Output of a DFT surrogate for known or invented materials (not calculations).

Formula  Space group  Case  Functional  Remark  Result
tetragonal AsKNa2O4  I-42m  -  ML-r2SCAN  without LO-TO splitting  highest zone-center phonon frequency 792 cm⁻¹
YPd  Pm-3m  neutral Pd vacancy, Pd-rich  ML-r2SCAN  -  formation energy 1.87 eV
monoclinic BiLi2NdTe4  P2/m  (31-1) slab  ML-r2SCAN  4f levels left out  ionization potential 5.06 eV
interface between Ca(111) and TaB(111)  -  -  ML-r2SCAN+rVV10  this method failed a lab check  work of separation 2.30 J/m²